# Output of a DFT surrogate for materials that may not exist

Rh$_{5}$In$_{3}$ (Cmmm, no. 65) | ML-DFT-r2SCAN | shear modulus 69 GPa
TiHfO4 (I-4m2) | ML-r2SCAN+rVV10 | shear modulus 56 GPa
BeMg$_{3}$O$_{4}$ (P$\bar{3}$1m, no. 162) | ML-r2SCAN+U | shear modulus 126 GPa
Mg$_{2}$Al$_{2}$Ni$_{3}$Mo$_{4}$O$_{15}$ (P2$_{1}$2$_{1}$2, no. 18) | ML-r2SCAN+U | shear modulus 80 GPa
ThNi4Mg8 (I4/mmm) | ML-DFT-r2SCAN | shear modulus 37.1 GPa
TlGaO$_{2}$ (Cc, no. 9) | ML-r2SCAN+rVV10 | shear modulus 23.8 GPa
YI$_{3}$ (Cmcm, no. 63) | ML-r2SCAN+rVV10 | shear modulus 10.6 GPa
TbCuB5O10 (Ibam) | ML-DFT-r2SCAN | shear modulus 61 GPa
Mg$_{2}$HfGe (P4/mmm, no. 123) | ML-DFT-r2SCAN | shear modulus 52 GPa
Y$_{2}$RuGe$_{2}$ (C2/m, no. 12) | ML-DFT-r2SCAN | shear modulus 60 GPa
Ra2Zn7F18 (P-1) | ML-r2SCAN+U | shear modulus 32.1 GPa
La$_{6}$IrSn$_{2}$ (P$\bar{6}$2m, no. 189) | ML-DFT-r2SCAN | shear modulus 19.3 GPa
Ra$_{2}$Sc$_{2}$O$_{5}$ (P4, no. 75) | ML-r2SCAN+U | shear modulus 45.5 GPa
Pb$_{18}$Ti$_{5}$WO$_{36}$ (Pmn2$_{1}$, no. 31) | ML-r2SCAN+rVV10 | shear modulus 31.9 GPa
LaHf$_{4}$N$_{6}$ (C2/m, no. 12) | ML-DFT-r2SCAN | shear modulus 123 GPa
Ca$_{2}$CePr$_{7}$Ni$_{8}$Sn$_{14}$ (Cmcm, no. 63) | ML-DFT-r2SCAN | shear modulus 43.2 GPa
MgMnV$_{2}$O$_{8}$ (C2/m, no. 12) | ML-DFT-r2SCAN | shear modulus 56 GPa
Sc$_{3}$ZnGaRu$_{2}$ (R$\bar{3}$m, no. 166) | ML-DFT-r2SCAN | shear modulus 45.8 GPa
Hf$_{9}$Si$_{4}$B (P6$_{3}$/mmc, no. 194) | ML-DFT-r2SCAN | shear modulus 100 GPa
Ga16Si3Ge9 (I4/mmm) | ML-DFT-r2SCAN | shear modulus 40.3 GPa
Yb$_{2}$Ti$_{5}$ZnCS$_{8}$ (P$\bar{4}$2m, no. 111) | ML-DFT-r2SCAN | shear modulus 58 GPa
BaCa3In4Ge4Mo2 (I4/mmm) | ML-DFT-r2SCAN | shear modulus 33.7 GPa
Ba$_{3}$AcSb$_{3}$ (Cc, no. 9) | ML-r2SCAN+rVV10 | shear modulus 20.2 GPa
Cd$_{2}$ZnGa$_{3}$As$_{3}$S$_{3}$ (Pmm2, no. 25) | ML-DFT-r2SCAN | shear modulus 32.0 GPa
TaW$_{8}$Mo$_{3}$ (C2/m, no. 12) | ML-DFT-r2SCAN | shear modulus 147 GPa
CsZr$_{2}$Ta$_{2}$O$_{9}$ (Fd$\bar{3}$m, no. 227) | ML-DFT-r2SCAN | shear modulus 89 GPa
Lu3Rh5O8I8 (Cmm2) | ML-r2SCAN+rVV10 | shear modulus 25.1 GPa
Ba$_{3}$Mg$_{18}$Ag$_{10}$As$_{8}$ (P4/mmm, no. 123) | ML-DFT-r2SCAN | shear modulus 27.7 GPa
Na4CaMn3TlCl13 (C2/c) | ML-r2SCAN+U | shear modulus 10.5 GPa
Cs4Ga3AlSi2P8 (I222) | ML-r2SCAN+rVV10 | shear modulus 22.8 GPa
Si(CN$_{2}$)$_{2}$ (Pn$\bar{3}$m, no. 224) | ML-DFT-r2SCAN | shear modulus 23.8 GPa
BaPd$_{4}$Sb$_{2}$ (P4$_{2}$/mnm, no. 136) | ML-DFT-r2SCAN | shear modulus 31.7 GPa